Properties predicted by machine learning (not first-principles results)

When the Ni–P exchange defect in Ni3P [Pm-3m, cubic] (charge: 0) is calculated with ML-r2SCAN, the close anti-site pair energy is 2.11 eV.